To the reader: each result here is what a machine-learned model estimates the named functional would give, not a calculation or measurement. Some random noise has been added.

The ML-estimated HSE06 prediction for the defect-pair binding energy of Bi on the Sr sublattice immediately neighbouring the C_i defect in tetragonal SrTiO3 (remark: all defects neutral) is 2.46 eV.
Using ML-estimated r2SCAN, we find that the best-site segregation energy for the P_Si substitutional defect at the junction of Y and Si(110) (remark: an idealized interface) is about -1.3 eV.
According to ML-estimated r2SCAN, the segregation energy (negative when the best interface site is more stable than a site inside the semiconductor) for the CrGe/Si(111) interface with Fe at an interstitial site (remark: an idealized interface) equals -2.05 eV.
The ML-estimated HSE06 data give the binding energy (neutral pair relative to its separate neutral parts, positive if bound) for one Hf atom in place of a host Ge atom immediately neighbouring substitutional S on the Ge site in SiGe, ordered as zinc blende (the real alloy is random) as 0.8 eV.
This section concerns interstitial Hf at the SiGe(001) face beneath a layer of Ru (remark: an idealized interface), whose interface segregation energy (referenced to the dopant inside the semiconductor, negative if the best interface site attracts it) in ML-estimated r2SCAN is -3.3 eV.
The ML-estimated HSE06 result for the binding energy (separated minus paired, all defects neutral) of the nearest-neighbour configuration of Sc occupying one Si site and Zn occupying one Si site in SiGe, ordered as zinc blende (the real alloy is random) is 0.5 eV.
The value we adopt for the ML-estimated HSE06 pair binding strength (energy by which the neutral pair lies below its separate neutral constituents) of the first-neighbour pair formed by interstitial Na and one Au atom in an interstitial position in Sc2O3 (Ia-3) is 3.06 eV.
The ML-estimated r2SCAN value of the energy of segregation (dopant at the optimal interface site minus dopant in the semiconductor) for B at a site normally held by Ge at the Hf/Ge(001) interface (remark: an idealized interface) is about -0.68 eV.
ML-estimated HSE06 puts the binding energy (drop in energy from two distant neutral defects to one neutral pair) for a defect pair in anatase TiO2 with P substituting for O next to interstitial Nb at about 2.62 eV.
